Surrogate-model predictions (not calculations).

| formula | symmetry | method | ρ$_{0λ}$ product [×10⁻¹⁶ Ω m²] |
|---|---|---|---|
| Ga$_2$Ni$_3$Rh$_2$ | No. 12 | ML-r²SCAN | 12 |
| Ta$_4$Ir$_5$Al | No. 47 | ML-r²SCAN | 9 |
| Sc$_{15}$Si$_8$Ni$_9$Ag$_3$Sn$_6$Pt$_4$ | No. 156 | ML-r²SCAN | 34 |
| PtBi$_4$ | No. 125 | ML-r2SCAN+rVV10 | 18 |
| La$_3$Mg$_2$Ag$_{13}$Pt$_3$ | No. 119 | ML-r²SCAN | 21 |
| LaTaNbV$_2$ | No. 119 | ML-r²SCAN | 15 |
| LaSb$_2$ | No. 64 | ML-r2SCAN+rVV10 | 29 |
| PtCuAl$_4$ | No. 123 | ML-r²SCAN | 9 |
| Mg$_4$MnGa | No. 123 | ML-r²SCAN | 16 |
| Nb$_4$Ir$_2$N | No. 227 | ML-r²SCAN | 22 |
| ZnIr6Ga5 | Cmmm | ML-r²SCAN | 21 |
| Hf$_{12}$Sc$_8$In$_3$Sn$_2$Au$_2$ | No. 12 | ML-r²SCAN | 29 |
| TiW$_3$B$_4$ | No. 25 | ML-r²SCAN | 11 |
| HgPdPt | C2/m | ML-r²SCAN | 13 |
| Ca$_2$RuSn$_2$ | No. 12 | ML-r²SCAN | 28 |
| Al2PtSe6 | C2/m | ML-r2SCAN+rVV10 | 148 |
| Ti$_3$ZrTe$_8$ | No. 166 | ML-r2SCAN+rVV10 | 42 |
| Sc$_5$Pt$_6$Si | No. 71 | ML-r²SCAN | 15 |
| Sc$_2$TaAl$_3$ | No. 166 | ML-r²SCAN | 17 |
| Ca$_8$Pd$_2$Cu | No. 8 | ML-r²SCAN | 27 |
| Ca$_2$MgZn$_3$ | No. 194 | ML-r²SCAN | 14 |
| Y$_5$SnTe$_5$ | No. 12 | ML-r2SCAN+rVV10 | 44 |
| HfScSi$_2$Ru | No. 38 | ML-r²SCAN | 19 |
| CsTl | No. 194 | ML-r²SCAN | 221 |
| Mo$_{12}$Ge$_3$Si | No. 47 | ML-r²SCAN | 11 |
| Y$_3$Rh$_3$Ga | No. 29 | ML-r²SCAN | 24 |
| V$_4$NiPt$_5$ | No. 123 | ML-r²SCAN | 11 |
| ZnYSSe | No. 160 | ML-r2SCAN+rVV10 | 24 |
| Zr$_4$RhZn | No. 97 | ML-r²SCAN | 17 |
| Sr$_5$Ca$_{18}$Al$_3$Ag$_2$Rh$_8$ | No. 59 | ML-r²SCAN | 44 |
| Cu6Ge5 | C2/c | ML-r²SCAN | 12 |
| Mn$_3$MgC | No. 221 | ML-r²SCAN | 22 |